Learned estimates of DFT results for known or invented materials (not calculations).

According to ML-HSE, TiRh4 (I4/m, #87) has a predicted energy band gap of 0.00 eV.
At the ML-r²SCAN level, Li2Ni2Pd8AuS8 (C2/m, #12) shows a compression modulus of 102 GPa.
According to ML-r²SCAN, calcium orthostannate (Fd-3m, #227) has a shear modulus of 55 GPa.
According to ML-r²SCAN, the Bi–Pd antisite pair in Ba2PdBi6 (P-3m1, #164) (charge: 0) has an energy cost of swapping two nearby atoms of 1.16 eV.
At the ML-r²SCAN level, Y17Bi6InO36 (P1, #1) shows a shear modulus of 45.0 GPa.
According to ML-r²SCAN, MnNi2 (I4_1/amd, #141) has an intraband plasma frequency of 4.70 eV.
According to ML-r²SCAN, the (01-12) Cd4CaO5 surface (R3m, #160) (from the bulk band edges) has an IP of 5.24 eV.
According to ML-r2SCAN+rVV10, R-3m RbSmS2(0001) on R3m GeTe(11-20) (remark: this method failed a lab check) has a work of separation W_sep of 0.25 J/m^2.